ML estimates

With ML-r2SCAN+rVV10, we obtain for Ir(001) on HfC(110) (rock salt structure) (remark: this method failed a lab check) a work of separation of 5.45 J/m². Calculations on CaSnO3/SrZr0.5Sn0.5O3 on BaSn0.25Ti0.75O3(001) with an ML model of a dielectric-dependent hybrid with spin–orbit coupling (remark: this method failed a lab check) yield an electron barrier from the first layer into the second of 2.22 eV. With ML-r2SCAN meta-GGA, we obtain for V2Ru3Si2 (R3m, no. 160) an energy of formation of -0.61 eV per atom. With ML-r2SCAN meta-GGA, we obtain for a (100)-oriented surface of BaZnOSe (Cmcm, no. 63) (from the bulk band edges) an ionization potential of 4.34 eV. Calculations on HfP2Se6 (Fdd2, no. 43) with ML-r2SCAN and r2SCAN+rVV10 yield a static permittivity of 7.9. Calculations on 85.2In2O3–14.8SnO2 glass (mol%) with ML-r2SCAN+rVV10 (remark: a learned potential made the glass) yield a formation energy of -1.77 eV/atom. With ML-r2SCAN with HSE06's shift, we obtain for Ta3Al77Se20 glass (remark: a learned potential made the glass; this method failed a lab check) an estimated Tauc gap of 1.93 eV. Calculations on Sc5Si3/c-BN(001) with ML-r2SCAN meta-GGA yield an interface energy of 2.57 J/m².